Within ML-r²SCAN+rVV10, Ba2GdTiTe5 [Cmc21] is found to have a CBM effective mass of 2.70 m0.
Br3FKMgRb [Immm] was studied in ML-r²SCAN+rVV10, where its CBM effective mass equals 0.37 m0.
Within ML-r²SCAN+U, AuCuF5 [C2/c] is found to have a CBM effective mass of 4.8 m0.
INbPo [R3m] was studied in ML-r²SCAN+rVV10, where its CBM effective mass equals 1.00 m0.
Within ML-r²SCAN+U, Cu3NiO6 [P1] is found to have a CBM effective mass of 2.06 m0.
FeO3Pb2 [Immm] was studied in ML-r²SCAN+U, where its CBM effective mass equals 0.41 m0.
Cl5CsNaY [C2/c] was studied in ML-r²SCAN+rVV10, where its CBM effective mass equals 1.80 m0.
AsPS3 [P21] was studied in ML-r²SCAN+rVV10, where its CBM effective mass equals 1.01 m0.
Within ML-r2SCAN, MgO5Po2 [P21/c] is found to have a CBM effective mass of 1.03 m0.
AlO6SnTa [P21] was studied in ML-r²SCAN+rVV10, where its CBM effective mass equals 0.89 m0.
Within ML-r²SCAN+rVV10, Au2BaSSe3Sn [P1] is found to have a CBM effective mass of 0.39 m0.
Mg2O6RuSc [R3] was studied in ML-r²SCAN+U, where its CBM effective mass equals 3.3 m0.
Mg3Ga2P4 [I-42m] was studied in ML-r2SCAN, where its CBM effective mass equals 0.36 m0.
Bi2PaMoO8 [I4122] was studied in ML-r2SCAN, where its CBM effective mass equals 3.9 m0.
ordered SbTe0.5Se1.5 [P1] was studied in ML-r²SCAN+rVV10, where its CBM effective mass equals 0.31 m0.
F6Rb2Sn [Pmmn] was studied in ML-r2SCAN, where its CBM effective mass equals 0.70 m0.
CuHgO2 [Pna21] was studied in ML-HSE06 with spin-orbit coupling where it matters, over all directions, where its CBM effective mass equals 0.77 m0.
O6RuSbSc [P42nm] was studied in ML-r²SCAN+U, where its CBM effective mass equals 6.8 m0.
Within ML-r2SCAN, O4RuTa [I41md] is found to have a CBM effective mass of 3.6 m0.
Ra(OH)I·2H2O [P4/nmm] was studied in ML-r²SCAN+rVV10, where its CBM effective mass equals 0.36 m0.
Within ML-r2SCAN, CuPaPb2S5 [Cmc21] is found to have a CBM effective mass of 10.9 m0.
Within ML-r²SCAN+rVV10, C18H20N4 [P-1] is found to have a CBM effective mass of 4.4 m0.
Within ML-r2SCAN, Br6CaNa4 [Cmcm] is found to have a CBM effective mass of 0.51 m0.
Br2Cl2CuNa2 [Fmmm] was studied in ML-r²SCAN+rVV10, where its CBM effective mass equals 6.1 m0.